Estimates, from a fitted model

# ML-estimated elastic constant c44 [GPa]; ML-estimated formation energy [eV/atom]
palladium tungsten fluoride (PdWF6): 13.6 -2.26
ZrBr3.2Cl0.03: 7.4 -1.62
sodium thallium mercury oxide (Na9Tl3HgO7): 16.4 -1.21
strontium lanthanum copper oxide (Sr0.19La1.81CuO4): 70 -2.91
Ti-Nb-Pt compound TiNbPt: 68 -0.65
Fe-Sn-Rh compound FeSnRh2: 88 -0.39
Pd-Re compound Pd0.97Re0.03: 80 0.01